calcium telluride (100) [Fm-3m] grown on lanthanum niobate (22-1) [C2/c] by ML-r²SCAN+rVV10 with HSE06 band edges => valence band offset ΔE_v (positive if lower in LaNbO4) 3.3 eV
RbSmS2(11-20) [R-3m] grown on magnesium antimonide (0001) [P-3m1] by ML-r²SCAN+rVV10 with HSE06 band edges (remark: 4f levels left out) => valence band offset ΔE_v (positive if lower in Mg3Sb2) -2.5 eV
SmSI(0001) [R-3m] grown on silver sulfate (111) [Fddd] by ML-r²SCAN+rVV10 with HSE06 band edges (remark: 4f levels left out) => valence band offset ΔE_v (positive if lower in Ag2SO4) -0.8 eV
yttrium nitride (100) [Fm-3m] grown on gadolinium titanate (100) [Fd-3m] by ML-r²SCAN+rVV10 with HSE06 band edges (remark: 4f levels left out) => valence band offset ΔE_v (positive if lower in Gd2Ti2O7) 2.5 eV